{"compound": "Si₂₃.₁Ga₁₈.₂O₂₉.₄N₂₉.₄ glass", "method": "ML-r²SCAN+rVV10", "remark": "a learned potential made the glass", "Young's modulus [GPa]": 143}